# A fitted model's guesses for possibly hypothetical materials

[ML-r²SCAN+rVV10 with HSE06 band edges] tetragonal TeO2(101)/cubic GaAs(100) interface, lattice match 2: barrier height for holes going from TeO2 to GaAs = -2.54 eV
[ML-r²SCAN+rVV10 with HSE06 band edges] cubic GaSb(110)/trigonal BaMg2Sb2(0001) interface, lattice match 2: barrier height for holes going from GaSb to BaMg2Sb2 = 0.38 eV